Estimates from a network trained on simulations:

With ML-r2SCAN+rVV10, we obtain for Br5CaCsRb2 in Immm an effective mass of electrons of 0.41 m0.